# Output of a DFT surrogate

## Ag10Si4O13 (space group No. 2), I-on-O substitution (I(O))
ML-HSE06 hybrid DFT results
remark: further charges may be stable
charge-state transition level (+1/0) referenced to the VBM: 1.5 eV

## Ga2ZnSiAs4 (space group No. 121), Al-on-Zn substitution (Al(Zn))
ML-r²SCAN with HSE06 band edges results
remark: further charges may be stable
charge-state transition level (+1/0) referenced to the VBM: 1.7 eV

## Ba2Si5N8 (space group No. 31), La-on-Ba substitution (La(Ba))
ML-DD-RSH-CAM results
remark: further charges may be stable
charge-state transition level (+1/0) referenced to the VBM: 4.1 eV

## ScBiO4 (space group No. 65), Zr-on-Sc substitution (Zr(Sc))
ML-HSE06 hybrid DFT results
remark: further charges may be stable
charge-state transition level (+1/0) referenced to the VBM: 1.7 eV

## In4Bi2O9 (space group No. 65), Cr-on-In substitution (Cr(In))
ML-r²SCAN with HSE06 band edges results
remark: further charges may be stable
charge-state transition level (+1/0) referenced to the VBM: 1.5 eV

## Cr6H4KNO3 (space group No. 14), Cr-site vacancy (V(Cr))
ML-r²SCAN+rVV10 with HSE06 band edges results
remark: further charges may be stable
charge-state transition level (+1/0) referenced to the VBM: 0.7 eV

## SrSc2O4 (space group Pnma), Zr on Sc's site
ML-HSE06 hybrid DFT results
remark: further charges may be stable
charge-state transition level (+1/0) referenced to the VBM: 4.9 eV

## Cd4S7 (space group No. 146), Cl-on-S substitution (Cl(S))
ML-r²SCAN with HSE06 band edges results
remark: further charges may be stable
charge-state transition level (+1/0) referenced to the VBM: 0.6 eV

## C15H18N4O3 (space group No. 4), N-on-H antisite defect (N(H))
ML-r²SCAN with HSE06 band edges results
remark: further charges may be stable
charge-state transition level (+1/0) referenced to the VBM: 0.5 eV

## Zr2Be3HN5 (space group Cmcm), Be on N's site
ML-r²SCAN with HSE06 band edges results
remark: further charges may be stable
charge-state transition level (+1/0) referenced to the VBM: 2.1 eV

## MnCaO2 (space group No. 85), Mn self-interstitial (Mn(i))
ML-HSE06 hybrid DFT results
remark: further charges may be stable
charge-state transition level (+1/0) referenced to the VBM: 2.9 eV

## SiC (space group No. 186), In-on-Si substitution (In(Si))
ML-HSE06 hybrid DFT results
remark: further charges may be stable
charge-state transition level (+1/0) referenced to the VBM: 0.1 eV

## AlAgO2 (space group No. 166), C-on-O substitution (C(O))
ML-r²SCAN with HSE06 band edges results
remark: further charges may be stable
charge-state transition level (+1/0) referenced to the VBM: 0.9 eV

## Al3BiO6 (space group No. 148), O self-interstitial (O(i))
ML-r²SCAN with HSE06 band edges results
remark: further charges may be stable
charge-state transition level (+1/0) referenced to the VBM: 0.6 eV

## CsRuC3N3 (space group No. 217), Ru-on-N antisite defect (Ru(N))
ML-HSE06 hybrid DFT results
remark: further charges may be stable
charge-state transition level (+1/0) referenced to the VBM: 1.1 eV

## ordered Cd0.5Zn0.5Se (space group No. 31), Li-on-Cd substitution (Li(Cd))
ML-HSE06 hybrid DFT results
remark: further charges may be stable
charge-state transition level (+1/0) referenced to the VBM: 0.0 eV